Approximate values from a learned model for real and hypothetical materials.

CsPdO (Cmce); ML-r²SCAN+SOC; spin-orbit-induced spin splitting in the conduction band: 0.0 meV
Pd₃Cu (Cmmm); ML-r2SCAN (remark: probably metallic, and in good metals electrons carry most of the heat); minimum lattice thermal conductivity κ_min: 0.89 W m⁻¹ K⁻¹
Sc₂CrCo₃ (R3̄m); ML-r2SCAN; dielectric loss factor ε″ at 633 nm wavelength: 27.4
Sr₃CaNi₂As₂N₂ (R3m); ML-r2SCAN; magnitude of the spin polarisation of the Fermi-level density of states: 5.5 %